crystal, space group, method, remark, result
amorphous Hf64Zr36 oxynitride with 29% N, -, ML-r2SCAN+rVV10, a learned potential made the glass, Young's modulus of elasticity 157 GPa
MgIn7, "Fm-3m, no. 225", ML-DFT-r2SCAN, -, shear modulus of elasticity 7 GPa
junction between Si1−xGex (x = 0.46875) and Si1−xGex (x = 0.5) on Ge(001), -, ML-HSE06 + spin-orbit coupling, this method failed a lab check, conduction band offset of Si0.5Ge0.5 with respect to Si0.53125Ge0.46875 0.0 eV
ErP5O14, "C2/c, no. 15", ML-DFT-r2SCAN, -, effective hole mass 11 m_0